The following values are all machine-learning estimates of the named functional's results, rather than calculations or measurements. Some random noise has been added.

For a complex of a single La atom replacing Si and Co substituting for Si at nearest-neighbour separation in Si, ML-HSE06 gives the pair dissociation energy (energy needed to split the neutral pair into isolated neutral defects) as 2.0 eV.
In the case of the interface between Cu(111) and Pd2Si(0001) (Fe2P structure) containing O at a dose of 9.7e14 cm^-2 (remark: this method has passed no lab check, and failed one on pairs that react), the work of separation (relaxed, with the impurity staying on whichever surface gives the lower energy) from ML-r2SCAN+rVV10 is 1.77 J/m².
According to ML-r2SCAN, the interfacial dopant segregation energy for substitutional S at the interface between RhSi and Si(001) (remark: an idealized interface) equals -2.3 eV.
System: the Li interstitial where FeB4 meets SiGe(001) (remark: an idealized interface); functional: ML-r2SCAN; segregation energy (dopant energy at the best interface site minus that inside the semiconductor): -0.6 eV.
We consider the Mn_i defect at the plane of contact between RhSi and Si(001) (remark: an idealized interface), for which the ML-r2SCAN best-site segregation energy is -2.1 eV.
Entry for the nearest-neighbour pair of the Zr-on-W substitution and the Sn-on-W substitution in monolayer WSe2: ML-HSE06 neutral-pair binding energy = about 0.95 eV.
ML-r2SCAN predicts the solute segregation energy (energy with the dopant at its preferred interface site less that with it in the semiconductor) for one S atom in place of a host Si atom located at the Si(001)/Au2Ga boundary (remark: an idealized interface) to be -1.9 eV.
The value we adopt for the ML-HSE06 defect-pair binding energy of the Nb interstitial and a single Pd interstitial on neighbouring sites in β-Si3N4 (remark: all defects neutral) is about 1.6 eV.
The ML-HSE06 result for the total binding energy of a complex of one vacancy and three Sb and one B on adjoining lattice sites in Si (remark: all defects neutral) is about 6.0 eV.
The ML-HSE06 functional places the pair binding energy for the nearest-neighbour configuration of the Mn_i defect and the Si_As substitutional defect in BAs (remark: all defects neutral) at 2.7 eV.
